Surrogate-model predictions for known or invented materials

We ran ML-r2SCAN meta-GGA on amorphous La49Al40Zr11 oxide (remark: a learned potential made the glass) and found that its DC dielectric constant is 19.

We ran ML-r2SCAN meta-GGA on 65.9SiO₂–13.6La₂O₃–20.5HfO₂ glass (mol%) (remark: a learned potential made the glass) and found that its DC dielectric constant is 10.

We ran ML-r2SCAN meta-GGA on amorphous S81Zn19 oxide (remark: a learned potential made the glass) and found that its DC dielectric constant is 6.2.

We ran ML-r2SCAN meta-GGA on 73HfO₂–21.2SiO₂–5.8Lu₂O₃ glass (mol%) (remark: a learned potential made the glass) and found that its DC dielectric constant is 15.

When 70.1HfO₂–29.9Y₂O₃ glass (mol%) is calculated with ML-r2SCAN meta-GGA (remark: a learned potential made the glass), the DC dielectric constant is 19.

We ran ML-r2SCAN meta-GGA on amorphous Te59B35Si6 oxide (remark: a learned potential made the glass) and found that its DC dielectric constant is 14.

We ran ML-r2SCAN meta-GGA on 76HfO₂–21ZnO–3TiO₂ glass (mol%) (remark: a learned potential made the glass) and found that its DC dielectric constant is 19.

When amorphous Ga22In20Se58 is calculated with ML-r2SCAN meta-GGA (remark: a learned potential made the glass), the DC dielectric constant is 15.

We ran ML-r2SCAN meta-GGA on 53.7TiO₂–22Al₂O₃–24.4HfO₂ glass (mol%) (remark: a learned potential made the glass) and found that its DC dielectric constant is 18.

We ran ML-r2SCAN meta-GGA on amorphous Zn69Sn12Ge11Y8 oxide (remark: a learned potential made the glass) and found that its DC dielectric constant is 13.

When amorphous Hf45Pb29Ca14P12 oxide is calculated with ML-r2SCAN meta-GGA (remark: a learned potential made the glass), the DC dielectric constant is 17.

We ran ML-r2SCAN meta-GGA on amorphous Al72Ge28 oxide (remark: a learned potential made the glass) and found that its DC dielectric constant is 9.